ML estimates (not simulated directly).

crystal	symmetry	method	birefringence at long wavelengths
rhombohedral Ca2 Ni1 O6 Te1	R3	ML-r²SCAN+U shifted to the HSE06 gap	0.0178
KLiSnS2	C2/m	ML-r²SCAN+rVV10 shifted to the HSE06 gap	0.197
NiMn2SnO6	P1	ML-r²SCAN+U shifted to the HSE06 gap	0.178
orthorhombic F4 Ga1 H1	Immm	ML-r²SCAN+rVV10 shifted to the HSE06 gap	0.044
hexagonal Cu9 In3 O20 Zr6	P6₃/mmc	ML-r²SCAN shifted to the HSE06 gap	0.075
Na2CaTiO4	Pc	ML-r²SCAN shifted to the HSE06 gap	0.0156
PoGa4Te7	Pmn21	ML-r²SCAN+rVV10 shifted to the HSE06 gap	0.223
hexagonal Br3 Cs1 Zn1	P6₃/mmc	ML-r²SCAN+U+rVV10 shifted to the HSE06 gap	0.0186
orthorhombic Cs1 F8 Na2 Tc1	Cmmm	ML-r²SCAN shifted to the HSE06 gap	0.065
monoclinic B2 Ba1 Mg4 O9 V1	P2₁/c	ML-r²SCAN shifted to the HSE06 gap	0.031
Rb3Li3MnCl8	R-3m	ML-r²SCAN+U+rVV10 shifted to the HSE06 gap	0.0098
triclinic Cl4 H2 S1	P1̄	ML-r²SCAN+rVV10 shifted to the HSE06 gap	0.245
orthorhombic N19 Sc3 Si12	Pbam	ML-r²SCAN shifted to the HSE06 gap	0.039
rhombohedral Ba1 Cu1 O2	R3̄m	ML-r²SCAN shifted to the HSE06 gap	0.268
monoclinic Ba2 Ce1 O6 Pu1	P2₁/c	ML-r²SCAN shifted to the HSE06 gap	0.0186
K4LaAc3O8	R-3m	ML-r²SCAN shifted to the HSE06 gap	0.080
monoclinic Al4 K14 O13	P2₁/c	ML-r²SCAN shifted to the HSE06 gap	0.0050
orthorhombic Ce2 Na1 P3	Immm	ML-r²SCAN shifted to the HSE06 gap	0.45
Rb2Bi2S3Cl2	C2/m	ML-r²SCAN shifted to the HSE06 gap + spin-orbit coupling	0.53
monoclinic Cd1 Na2 O6 Pd2	C2/m	ML-r²SCAN shifted to the HSE06 gap	0.36
triclinic Co1 Mo1 O17 Se2 Te2 Yb2	P1̄	ML-r²SCAN+U shifted to the HSE06 gap	0.087
Eu2I3Cl	P3m1	ML-r²SCAN+rVV10 shifted to the HSE06 gap	0.043
monoclinic As2 K1 O8 Pb2 Tl3	Cm	ML-r²SCAN+rVV10 shifted to the HSE06 gap	0.050
monoclinic O10 P2 Pd1 Ti2	P2₁/c	ML-r²SCAN+U shifted to the HSE06 gap	0.166